Estimated by a model fitted to DFT

CdTe, He on interstitial sites in the 0 charge state, zinc-blende by ML-r2SCAN => migration barrier 0.56 eV
zinc-blende BN, complex of a vacant N site and an extra, interstitial Fe atom by ML-HSE06 (remark: shallow levels aren't counted) => +1/0 charge-state transition energy above the VBM 3.46 eV
monoclinic Ga2O3, complex of Be at a Ga site and an Y_Ga substitution by ML-HSE06 => complex binding energy, Be_Ga(+1) + Y_Ga(0) → Be_Ga–Y_Ga(+1) 0.45 eV
Hf0.5Zr0.5O2 in hafnia's polar orthorhombic form, with Hf and Zr in alternate (001) planes, Cu at a site normally held by Hf immediately neighbouring the W-on-Hf substitution by ML-HSE06 => energy lowering upon pairing, Cu_Hf(-3) + W_Hf(-1) → Cu_Hf–W_Hf(-4) -0.16 eV
ZnS, vacancy-assisted Ta on Zn sites (with V_Zn) in charge state -1, zinc-blende by ML-HSE06 => activation energy for migration 1.79 eV
LiTaO3 (R3c), interstitial H [-1], rhombohedral by surrogate HSE06 => diffusion barrier 0.76 eV
wurtzite ZnO, nearest-neighbor pair of substitutional O on the Zn sublattice and a B atom occupying a Zn site by ML-estimated HSE06 => pair binding energy (B_Zn(+1) + O_Zn(0) → B_Zn–O_Zn(+1)) 0.9 eV
diamond, nitrogen at a carbon site beside an iodine atom occupying a carbon site by estimated HSE06 => binding energy of the pair in charge state +1 2.9 eV
bixbyite Sc2O3, nearest-neighbor pair of interstitial Ni and a N atom occupying an O site by estimated HSE06 => binding energy of the complex formed via N_O(+3) + Ni_i(+2) → N_O–Ni_i(+5) -1.09 eV
baddeleyite (ZrO2), complex of carbon at a zirconium site and tellurium at an oxygen site by ML-predicted HSE06 (remark: shallow levels aren't counted) => (+6/+4) level measured from the valence band maximum 0.63 eV
α-Al2O3, carbon replacing an aluminum atom next to phosphorus at an oxygen site by estimated HSE06 => binding energy associated with C_Al(-3) + P_O(-1) → C_Al–P_O(-4) 0.9 eV
3C-SiC (F-43m), single Cl atom replacing C in the first coordination shell of an extra Ni atom between lattice sites by ML-HSE06 (remark: shallow levels aren't counted) => ε(+2/+1) above the valence band maximum 1.57 eV
crystalline InGaZnO4, with Ga and Zn ordered in rows, germanium substituting for indium next to a H_i interstitial by surrogate HSE06 => energy lowering upon pairing, Ge_In(+1) + H_i(+1) → Ge_In–H_i(+2) -0.18 eV
zinc-blende ZnTe, B on Zn's site next to Zr on Zn's site by ML-estimated HSE06 (remark: shallow levels aren't counted) => +3/+1 charge-state transition energy above the VBM 0.94 eV
hexagonal La2O3, niobium atom occupying a lanthanum site next to silicon at an oxygen site by ML-predicted HSE06 => fixed-charge binding energy (q = 0) 2.15 eV
zinc-blende GaSb, nearest-neighbour pair of K at a site normally held by Ga and a single Li atom replacing Ga by ML-predicted HSE06 => binding energy (positive if they attract) (Fermi level at mid-gap) 0.04 eV
polar orthorhombic HfO2 (Pca21), one Cr atom in an interstitial position with substitutional Si on the Hf site as its nearest neighbour by surrogate HSE06 => energy gain upon Si_Hf(0) + Cr_i(+3) → Si_Hf–Cr_i(+3) 1.55 eV
2H-MoS2, substitutional K on the Mo site in the first coordination shell of C substituting for S by surrogate HSE06 (remark: shallow levels aren't counted) => transition level above valence band (+1/0) 0.15 eV
quartz-type GeO2, single K atom replacing Ge and the N-on-O substitution side by side by ML-HSE06 => equilibrium binding energy at the conduction band's bottom -1.79 eV
hexagonal GaN, first-neighbour pair formed by one Na atom in place of a host Ga atom and S on the N sublattice by surrogate HSE06 => binding energy of the pair in charge state -1 1.26 eV
C-type Y2O3, Zn_Y-V_Y complex by estimated HSE06 => E_B (neutral) 1.36 eV
antiferrodistortive SrTiO3, Be on Ti's site next to Nb on Sr's site by ML-HSE06 => reaction energy gain for Be_Ti(-2) + Nb_Sr(+3) → Be_Ti–Nb_Sr(+1) 0.51 eV
wurtzite AlN, Fe in place of one Al atom next to a V_N vacancy by ML-predicted HSE06 => binding energy (positive if they attract) (Fe_Al(-1) + v_N(0) → Fe_Al–v_N(-1)) 1.79 eV
zircon, ZrSiO4, complex of Ca on the Zr site and Ga on the Si site by ML-HSE06 (remark: shallow levels aren't counted) => position of the -2/-3 level above the VBM 1.66 eV
bixbyite In2O3 (Ia-3), Na on In's site next to P on In's site by ML-predicted HSE06 => binding energy for E_F pinned at the conduction band's bottom 1.89 eV
Si2N2O (Cmc21), Ga substituting for O with Cl on the N sublattice as its nearest neighbour by ML-estimated HSE06 => reaction energy gain for Cl_N(+2) + Ga_O(+1) → Cl_N–Ga_O(+3) -0.52 eV
silicon, complex of one Au atom in place of a host Si atom and Na on the Si sublattice at nearest-neighbour separation by ML-predicted HSE06 (remark: shallow levels aren't counted) => -1/-2 thermodynamic level (from VBM) 1.08 eV
cubic GaAs, P_Ga substitution paired with a Sn atom occupying a Ga site by ML-estimated HSE06 => binding energy of the complex formed via P_Ga(0) + Sn_Ga(+1) → P_Ga–Sn_Ga(+1) 0.21 eV
β-Si3N4, nearest-neighbor pair of a Mg atom occupying a Si site and C in place of one Si atom by ML-HSE06 (remark: shallow levels aren't counted) => transition level below conduction band (+1/0) 5.4 eV
MgO (Fm-3m), -1 state of vacancy-assisted Y on Mg sites (with V_Mg), rock-salt by ML-estimated HSE06 => kinetic barrier to long-range diffusion 2.78 eV
SnO2, +3 state of interstitial Zr atoms, rutile by ML-predicted r2SCAN => energy barrier for diffusion (excluding formation) 1.2 eV
tungstenite (WS2) (P63/mmc), F replacing a S atom next to a Ni_i interstitial by estimated HSE06 (remark: shallow levels aren't counted) => energy of the +1/0 transition above the valence band top 0.53 eV